# Machine-learning estimates for materials that may not exist (not first-principles results)

the cubic LaPd3 (100)/tetragonal InGaP2 (100) [zincblende (110)] interface was studied in ML-r2SCAN+rVV10 with HSE06 band edges (remark: this method failed a lab check), where its hole barrier equals 0.79 eV. the CsCl-type TbZn (100)/cubic CaO (100) interface was studied in ML-r2SCAN+rVV10 with HSE06 band edges (remark: this method failed a lab check; 4f levels left out), where its hole barrier equals 4.19 eV. the hexagonal AuSn (10-10)/anti-Ruddlesden-Popper Ca4P2O (001) interface was studied in ML-r2SCAN+rVV10 with HSE06 band edges (remark: this method failed a lab check), where its hole barrier equals 1.23 eV. P-62m TaN(10-10) on Pm-3m RbGeI3(100) was studied in ML-r2SCAN+rVV10 with HSE06 band edges (remark: this method failed a lab check), where its hole barrier equals -0.22 eV. the cubic BaMoO3 (100)/PtTiO3 (100) [P4mm] interface was studied in ML-r2SCAN+rVV10 with HSE06 band edges (remark: this method failed a lab check), where its hole barrier equals 1.03 eV. the fcc Pd (100)/scheelite CaWO4 (001) interface was studied in ML-r2SCAN+rVV10 with HSE06 band edges (remark: this method failed a lab check), where its hole barrier equals 4.09 eV. Fm-3m Al(110) on Fm-3m Li2S(111) was studied in ML-r2SCAN+rVV10 with HSE06 band edges (remark: this method failed a lab check), where its hole barrier equals 2.59 eV. Within ML-r2SCAN+rVV10 with HSE06 band edges, P63/mmc Ti2AlN(0001) on I41/amd TiO2(101) (remark: this method failed a lab check) is found to have a hole barrier of 3.50 eV. Within ML-r2SCAN+rVV10 with HSE06 band edges, I41/amd YSi2(001) on Pm-3m ScF3(110), fit 2 (remark: this method failed a lab check) is found to have a hole barrier of 6.95 eV. Within ML-r2SCAN+rVV10 with HSE06 band edges, the tetragonal Ta3B2 (110)/trirutile MgSb2O6 (001) interface, coincidence cell 2 (remark: this method failed a lab check) is found to have a hole barrier of 3.02 eV. Within ML-r2SCAN+rVV10 with HSE06 band edges, the fcc Al (110)/zircon-type ZrSiO4 (100) interface (remark: this method failed a lab check) is found to have a hole barrier of 5.14 eV. Within ML-r2SCAN+rVV10 with HSE06 band edges, the cubic LaNi2 (100)/trigonal Te (10-10) interface (remark: this method failed a lab check) is found to have a hole barrier of 0.08 eV. the orthorhombic Co2Si (001)/rhombohedral InSe (0001) interface, coincidence cell 2 was studied in ML-r2SCAN+rVV10 with HSE06 band edges (remark: this method failed a lab check), where its hole barrier equals 0.83 eV. the hexagonal Ti (10-11)/TiO2 (101) [I41/amd] interface was studied in ML-r2SCAN+rVV10 with HSE06 band edges (remark: this method failed a lab check), where its hole barrier equals 3.48 eV. the hexagonal La (0001)/cubic Bi4Si3O12 (110) interface was studied in ML-r2SCAN+rVV10 with HSE06 band edges (remark: this method failed a lab check), where its hole barrier equals 3.33 eV. Within ML-r2SCAN+rVV10 with HSE06 band edges, the hexagonal Ti5Si3 (10-10)/stannite Ag2ZnSnS4 (110) interface (remark: this method failed a lab check) is found to have a hole barrier of 1.06 eV. the tetragonal Ta2Si (101)/tetragonal InPS4 (100) interface was studied in ML-r2SCAN+rVV10 with HSE06 band edges (remark: this method failed a lab check), where its hole barrier equals 1.75 eV. Within ML-r2SCAN+rVV10 with HSE06 band edges, P6/mmm LaGa2(10-12) on P63/mmc MoTe2(0001) (remark: this method failed a lab check) is found to have a hole barrier of 0.91 eV. Within ML-r2SCAN+rVV10 with HSE06 band edges, the fcc Au (111)/monoclinic Cu2GeSe3 (010) interface (remark: this method failed a lab check) is found to have a hole barrier of 0.41 eV. P21/c MoO2(10-1) on P-3m1 SrMg2N2(0001) was studied in ML-r2SCAN+rVV10 with HSE06 band edges (remark: this method failed a lab check), where its hole barrier equals 0.60 eV. Within ML-r2SCAN+rVV10 with HSE06 band edges, the bcc Ta (110)/tetragonal Ga2AsP (100) [zincblende (110)] interface (remark: this method failed a lab check) is found to have a hole barrier of 1.01 eV. the orthorhombic Ti3B4 (001)/rhombohedral InSe (0001) interface was studied in ML-r2SCAN+rVV10 with HSE06 band edges (remark: this method failed a lab check), where its hole barrier equals 0.57 eV. P4/mbm Mo3B2(201) on F-43m BeS(111)B was studied in ML-r2SCAN+rVV10 with HSE06 band edges (remark: this method failed a lab check), where its hole barrier equals 2.33 eV. Within ML-r2SCAN+rVV10 with HSE06 band edges, the cubic MgAg (111)/trigonal PtS2 (0001) interface (remark: this method failed a lab check) is found to have a hole barrier of 0.62 eV. Within ML-r2SCAN+rVV10 with HSE06 band edges, the fcc Cu (110)/anti-bixbyite Mg3P2 (100) interface (remark: this method failed a lab check) is found to have a hole barrier of 1.61 eV. Within ML-r2SCAN+rVV10 with HSE06 band edges, the tetragonal TiAl3 (001)/tetragonal AgGaSe2 (101) interface (remark: this method failed a lab check) is found to have a hole barrier of 1.13 eV. Within ML-r2SCAN+rVV10 with HSE06 band edges, Fm-3m Au(111) on R-3m NaNdTe2(0001), fit 2 (remark: this method failed a lab check; 4f levels left out) is found to have a hole barrier of 0.08 eV. Within ML-r2SCAN+rVV10 with HSE06 band edges, the tetragonal Hf2Ge (101)/cubic C (110) interface (remark: this method failed a lab check) is found to have a hole barrier of 1.12 eV. Within ML-r2SCAN+rVV10 with HSE06 band edges, the cubic LaNi2 (110)/c-BN (111)A interface, coincidence cell 4 (remark: this method failed a lab check) is found to have a hole barrier of 2.58 eV. Within ML-r2SCAN+rVV10 with HSE06 band edges, the orthorhombic Ru5Si3 (100)/rhombohedral GeSb2Te4 (0001) interface, coincidence cell 2 (remark: this method failed a lab check) is found to have a hole barrier of 0.12 eV. the cubic TiIr3 (110)/orthorhombic MgB7 (001) interface was studied in ML-r2SCAN+rVV10 with HSE06 band edges (remark: this method failed a lab check), where its hole barrier equals 1.19 eV. the CsCl-type PrCd (100)/rhombohedral BaTiO3 (11-20) interface was studied in ML-r2SCAN+rVV10 with HSE06 band edges (remark: this method failed a lab check; 4f levels left out), where its hole barrier equals 3.40 eV.